Estimates, from a fitted model

For each compound: ML-estimated highest phonon frequency [wavenumbers]; ML-estimated room-temperature thermal conductivity [W/(m K)]; ML-estimated characteristic Debye temperature [kelvins]; ML-estimated bulk modulus B [GPa]
Cs₃F₉Sb₂ is 532 0.69 160 15
LaLi₀.₈Na₀.₂O₈W₂ is 940 2.36 318 90
HfHo₂O₇Ti is 812 1.48 470 180
CoNa₂O₈W₂ (P1̄) is 915 2.26 356 90
Br₆PtSe₂ is 281 1.01 122 12
Ni₂O is 471 23.9 391 180
Fe2.91Ti0.09O4 (Fd-3m) is 646 6.2 525 170
CoO₄Sm₂ is 639 2.76 387 150
MnO₆SSr₂ is 1070 1.94 399 100
Li₂N₂Pd is 777 9.7 479 90
F₆LaRb₃ is 391 1.19 221 30
BO₁₂S₃Sm is 1456 1.92 377 41
Sc6Pt2O (P-3m1) is 375 4.86 281 110
BrF₆Fe is 637 1.75 229 16
Ca₀.₄Eu₀.₆O is 333 2.76 400 100
Cl₁₇Cs₅Ir₂Pd₂ is 365 0.75 133 14
SrP₀.₂As₀.₈ is 315 1.40 252 45
CaNi2P2H4O10 is 2481 2.97 563 90
CsPF6 is 845 1.27 175 12
As₉Ca₅K₃Si₆ is 442 2.94 278 41
CuSbTe is 200 2.39 197 43
Au₂Se₃ is 228 1.28 149 32
Se₄SiZr (Cmc2₁) is 473 1.51 220 32
Mn₅O₁₆Sc₆ is 694 5.3 563 180
KPrZnTe3 is 185 0.87 159 22
Mn2TiS4 is 366 1.55 351 61
Si0.97Al0.03O1.984H0.019 is 1245 5.9 609 61
Sc₄Si₄Y₃ is 322 4.96 431 80
GeN₃ is 1416 20.5 511 61
ErAlGe (I41md) is 330 18.7 348 90
Na₂O₈PdTe₂ is 780 2.85 355 65
KNaMnRu4O10 is 706 3.42 424 140